Estimated by a model fitted to DFT

Formula & System & Theory & Association energy for (Ag_Si-N_Si)¹⁺ from Ag_Si⁰ + N_Si¹⁺ (positive if bound) [eV] \\
\hline
Si & substitutional nitrogen atom neighboring a substitutional silver atom (N_Si–Ag_Si) & ML-estimated HSE06 & 1.61 \\